Estimated by a model fitted to DFT

{"formula": "wurtzite gallium mononitride", "sg": "#186", "case": "As(N)–Cu(i) complex", "xc": "ML-HSE06 hybrid DFT", "binding energy of the complex (neutral defects, positive means attraction) [eV]": 0.33}